In place of calculations or measurements, all entries below give a machine-learned model's estimate of what the named method would yield. Some random noise has been added.

The relaxed separation work for Mo(110) in contact with ZrO2(001) (tetragonal zirconia structure) across an interface containing 5.5 atoms/nm² of Cl (remark: not checked against measurements), according to ML-r2SCAN, is 0.10 J/m².
Next is the Mo(110)-on-Ni2Si(100) (Co2Si structure) interface carrying Zr at 9.0 atoms per nm² (remark: this method has passed no lab check, and failed one on pairs that react), where ML-r2SCAN+rVV10 puts the relaxed adhesion energy (work per area to split the interface, minimized over which surface keeps the impurity) at about 4.4 J/m2.
In the case of Nb at a site normally held by Ge in the first coordination shell of substitutional Bi on the Ge site in germanium, the binding energy (cost of moving the two defects far apart, all species neutral) from ML-HSE06 is 0.96 eV.
The relaxed work of separation (impurity left on the energetically preferred surface) for Pb(001) on C40-type TaSi2(10-11) with N at 1/3 monolayer coverage where the two meet (remark: this method has passed no lab check, and failed one on pairs that react), according to ML-r2SCAN+rVV10, is 1.1 J/m2.
For the interstitial detachment energy (cost of moving the added interstitial far from the cluster, all species neutral) of the defect in germanium made by adding Ta at an interstitial site to the SnV cluster, ML-HSE06 yields about 2.9 eV.
Estimated total vacancy-dopant binding energy for a monovacancy with two S and two Mg substituted in its first shell in Si (Fd-3m) (remark: all defects neutral) (ML-HSE06): about 8.23 eV.
Density functional theory with ML-HSE06 puts the pairing energy (isolated neutral defects minus neutral pair, positive if bound) for the nearest-neighbour configuration of a single Te atom replacing Se and a single W vacancy in WSe2 (P63/mmc) at 1.0 eV.
If ML-r2SCAN is used for Ti on SiGe(001) with one As atom in place of a host Si atom at the interface (remark: an idealized interface), the resulting minimum segregation energy (interface minus semiconductor interior, at the most favourable site) is about -1.7 eV.
The ML-HSE06 value of the defect-defect binding energy for a pair of adjacent defects in ZnSe comprising the Cr_i defect and Na at an interstitial site (remark: all defects neutral) is 0.6 eV.
Modelling Nb2C(01-12) (anti-CdI2 structure) coated with Au(001), with 3.5 atoms of B per square nanometre at the boundary (remark: this method has passed no lab check, and failed one on pairs that react) with ML-r2SCAN+rVV10, one finds that the relaxed separation energy per unit area is 3.5 J/m².
The ML-r2SCAN value of the interfacial segregation energy for a substitutional C atom in the interfacial region of amorphous Y0.8Sr0.2O1.4/Si(001) (remark: an idealized interface; a learned potential made the glass) is -1.19 eV.
